{"compound": "La6Zr15Zn7Ga14", "space_group": "P4/mmm", "method": "ML-DFT-r2SCAN", "energy of formation [eV/atom]": -0.5}
{"compound": "Zr4P2SbTe", "space_group": "P-6m2", "method": "ML-DFT-r2SCAN", "energy of formation [eV/atom]": -1.3}